Estimated by a model fitted to DFT

P4/mmm FePt(101) on C2/c Al2Ge2O7(110) by surrogate r2SCAN+rVV10 (remark: this method failed a lab check: work of separation) -> work of separation 0.9 J/m²
P4/mmm MnPt(110) on a Pm-3m TbMg(110) substrate by surrogate r2SCAN+rVV10 -> work of separation 3.1 J/m²
Cmc21 WP2(010) on a Cmcm InI(001) substrate by surrogate r2SCAN+rVV10 (remark: this method failed a lab check: work of separation) -> work of separation 0.4 J/m²
P21/c MoO2(100) on R-3c Al6Ge5(10-11) by surrogate r2SCAN+rVV10 (remark: this method failed a lab check: work of separation) -> work of separation 2.2 J/m²
P-6m2 WC(11-20) on a P6/mmm ScB2(0001) substrate by surrogate r2SCAN+rVV10 -> work of separation 5.3 J/m²
P213 PtAl(110) on Fm-3m PrH2(110) by surrogate r2SCAN+rVV10 -> work of separation 2.4 J/m²
Fd-3m Ti2C(100) on Fm-3m NaBr(100) by surrogate r2SCAN+rVV10 (remark: this method failed a lab check: work of separation) -> work of separation 0.5 J/m²
P-31c Ti6O(10-10) on a P63/mmc TiSe(10-10) substrate by surrogate r2SCAN+rVV10 -> work of separation 2.7 J/m²
Im-3m K(110) on Fm-3m NaBr(110) by surrogate r2SCAN+rVV10 (remark: this method failed a lab check: work of separation) -> work of separation 0.3 J/m²
P63/mmc Mg(0001) on Fddd SrN6(011) by surrogate r2SCAN+rVV10 (remark: this method failed a lab check: work of separation) -> work of separation 0.4 J/m²
Pnma BaCu2Se2(100) on C2/m In2Ge2O7(110) by surrogate r2SCAN+rVV10 -> work of separation 1.2 J/m²
Pnma GdAlO3(001) on an I4/mcm Ba3SiO5(112) substrate by surrogate r2SCAN+rVV10 -> work of separation 0.9 J/m²
Zn(0001) deposited on Mo2N(001) by surrogate r2SCAN+rVV10 (remark: this method has passed no lab check, and failed one on pairs that react) -> work of separation 2.3 J/m²
Pnma PbCl2(100) on a Pnma GeS(100) substrate by surrogate r2SCAN+rVV10 -> work of separation 0.2 J/m²
P63/mmc Ti(10-11) on P21/c TlAsS2(001) by surrogate r2SCAN+rVV10 (remark: this method failed a lab check: work of separation) -> work of separation 3.7 J/m²
CoAl(110) deposited on Pb-terminated PbTiO3(100) by surrogate r2SCAN+rVV10 (remark: this method failed a lab check: a work of adhesion's change between two substrates) -> work of separation 1.3 J/m²
Im-3m Fe(110) on C2/m Sc2Si2O7(010) by surrogate r2SCAN+rVV10 (remark: this method failed a lab check: work of separation) -> work of separation 1.1 J/m²
Fm-3m MgSe(100) on a Fm-3m NaI(100) substrate by surrogate r2SCAN+rVV10 -> work of separation 0.2 J/m²
Fd-3m YPt2(100) on Pnma ZrPtGe(100) by surrogate r2SCAN+rVV10 -> work of separation 3.7 J/m²
F-43m ZnTe(111)B on a R-3m Bi2Te2Se(0001) substrate by surrogate r2SCAN+rVV10 -> work of separation 0.3 J/m²
Pm-3m TmAu(110) on a R-3m MgCN2(01-12) substrate by surrogate r2SCAN+rVV10 (remark: this method failed a lab check: work of separation) -> work of separation 1 J/m²
I4/mmm In(101) on a P63/mcm Sc5Ge3(0001) substrate by surrogate r2SCAN+rVV10 -> work of separation 2 J/m²
Pna21 ZnCl2(110) on an Immm Li2PdO2(011) substrate by surrogate r2SCAN+rVV10 -> work of separation 0.6 J/m²
P-62m Pt2Ge(10-10) on a Pm-3m PbTiO3(110) substrate by surrogate r2SCAN+rVV10 (remark: this method failed a lab check: work of separation) -> work of separation 1.2 J/m²
Im-3m Ta(100) on a Pna21 CdP2(010) substrate by surrogate r2SCAN+rVV10 (remark: this method failed a lab check: work of separation) -> work of separation 3.4 J/m²
I-42d CaGeN2(001) on a P4/nmm ThOS(001) substrate by surrogate r2SCAN+rVV10 -> work of separation 1.4 J/m²
P-3m1 HfS2(0001) on Pmn21 Cu2ZnSiS4(010) by surrogate r2SCAN+rVV10 -> work of separation 0.4 J/m²
Pnnm CrB4(100) on a Cmc21 SrBi2Ta2O9(100) substrate by surrogate r2SCAN+rVV10 (remark: this method failed a lab check: work of separation) -> work of separation 3 J/m²
P-6m2 WC(10-10) on a P21/m TaS3(10-2) substrate by surrogate r2SCAN+rVV10 -> work of separation 0.7 J/m²
R-3m As(0001) on a Fd-3m ScNi2(111) substrate by surrogate r2SCAN+rVV10 -> work of separation 2.3 J/m²
Pnma SrRuO3(010) on a P4/nmm LaSF(001) substrate by surrogate r2SCAN+rVV10 (remark: this method failed a lab check: work of separation) -> work of separation 2.1 J/m²
R3m InSe(0001) on a Fm-3m SrF2(111) substrate by surrogate r2SCAN+rVV10 -> work of separation 0.3 J/m²